Machine-learning estimates, not calculations

ML-HSE06 gives a Be_Zn substitution next to an iron atom occupying a zinc site in zinc-blende ZnTe a neutral-state association energy of 0.09 eV. ML-estimated HSE06 predicts that Na occupying one Ga site and the Lu-on-In substitution on neighbouring sites in crystalline InGaZnO4, with Ga and Zn ordered in rows has an energy released by the reaction Lu_In(0) + Na_Ga(-1) → Lu_In–Na_Ga(-1) of 0.11 eV. ML-HSE06 gives Sb on Ge's site next to interstitial vanadium (V, which isn't a vacancy) in diamond-cubic Ge (space group Fd-3m) an association energy for Sb(Ge)⁺ + vanadium(i)⁰ → (Sb(Ge)–vanadium(i))⁺ (energy cost of separating the pair) of 0.16 eV. ML-estimated HSE06 gives the Fe_i-K_i complex in zinc-blende ZnS a binding energy at E_F = the valence band's top of -0.64 eV. ML-HSE06 predicts that a nearest-neighbor pair of a N atom at an interstitial site and a B atom occupying a Ge site in zinc-blende SiGe (space group F-43m) (an ordered alloy) has an energy released by the reaction B_Ge(-1) + N_i(-1) → B_Ge–N_i(-2) of 0.08 eV. ML-HSE06 gives the W_Ga-V_Sb pair in GaSb-I a binding energy of the complex formed via W_Ga(0) + v_Sb(-1) → W_Ga–v_Sb(-1) of 1.09 eV. surrogate HSE06 gives C on As's site next to interstitial Mn in zinc-blende GaAs (space group F-43m) a binding energy associated with C_As(-1) + Mn_i(0) → C_As–Mn_i(-1) of 0.2 eV. ML-HSE06 gives a nearest-neighbor pair of rhenium on the silicon site and phosphorus on the silicon site in silicon a pair binding energy (P_Si(+1) + Re_Si(0) → P_Si–Re_Si(+1)) of 0.44 eV. ML-predicted HSE06 predicts that K at an interstitial site and a single Al atom replacing Mo on neighbouring sites in 2H-MoS2 (space group P63/mmc) has a pair binding energy at total charge -2 of 1.36 eV. ML-HSE06 gives Ga on Zr's site next to interstitial Fe in monoclinic ZrO2 (space group P21/c) a binding energy for all-neutral constituents of 3.76 eV. estimated HSE06 predicts that the Sc_Hf substitutional defect with C on the Si sublattice as its nearest neighbour in HfSiO4 (space group I41/amd) has an energy gain upon C_Si(0) + Sc_Hf(-1) → C_Si–Sc_Hf(-1) of 0.14 eV. ML-predicted HSE06 gives the 1NN complex of an interstitial Co atom with substitutional N on the C site in 4H-SiC a complex binding energy for total charge +2 of -0.52 eV. surrogate HSE06 predicts that an extra, interstitial C atom beside a missing O atom in tetragonal SrTiO3 has an association energy for v_O(+2) + C_i(-2) → v_O–C_i(0) of 1.18 eV. ML-HSE06 predicts that the Si-on-Cd substitution next to Zr at a site normally held by Cd in zinc-blende CdTe has a pair binding energy (Si_Cd(+2) + Zr_Cd(+2) → Si_Cd–Zr_Cd(+4)) of -0.94 eV. ML-predicted HSE06 predicts that an interstitial Cu atom directly beside substitutional Br on the O site in alpha-quartz SiO2 has a binding energy (positive if they attract) (Br_O(-1) + Cu_i(-1) → Br_O–Cu_i(-2)) of 0.02 eV. ML-predicted HSE06 predicts that As on Si's site next to Si on N's site in β-Si3N4 has a charge-conserving binding energy for As_Si(0) + Si_N(-1) → As_Si–Si_N(-1) of 3.97 eV. ML-HSE06 predicts that Co at an interstitial site paired with the Zn_Al substitutional defect at nearest-neighbour distance in θ-Al2O3 has a pair binding energy (Zn_Al(-1) + Co_i(+2) → Zn_Al–Co_i(+1)) of 1.51 eV. ML-HSE06 gives substitutional K on the Zr site in the first coordination shell of Sr at a site normally held by Hf in HfZrO4 (space group Pc) (an ordered alloy) an association energy for K_Zr(-3) + Sr_Hf(-2) → K_Zr–Sr_Hf(-5) of -0.62 eV. ML-estimated HSE06 predicts that the Al_Si-Be_Si pair in Si2N2O (space group Cmc21) has a stabilization energy of the pair in Al_Si(0) + Be_Si(0) → Al_Si–Be_Si(0) of 0.97 eV. estimated HSE06 gives a complex of a single As atom replacing O and Al on the Hf sublattice at nearest-neighbour separation in monoclinic HfO2 (space group P21/c) a binding energy (positive if they attract) (Al_Hf(-1) + As_O(+3) → Al_Hf–As_O(+2)) of 3.07 eV. surrogate HSE06 gives substitutional Zn on the Al site paired with one Na atom in an interstitial position at nearest-neighbour distance in wurtzite AlN a binding energy in the neutral charge state of 5.56 eV. surrogate HSE06 predicts that O at an interstitial site adjacent to one Cu atom in an interstitial position in hexagonal La2O3 (space group P-3m1) has a binding energy (attraction positive) for Cu_i(+2) + O_i(-2) → Cu_i–O_i(0) of 1 eV. ML-estimated HSE06 predicts that the La_Ga-S_N pair in wurtzite GaN has a neutral-state association energy of -0.11 eV. ML-estimated HSE06 gives a vacancy of O next to interstitial Co in wurtzite ZnO an association energy for v_O(+2) + Co_i(+2) → v_O–Co_i(+4) of -1.53 eV.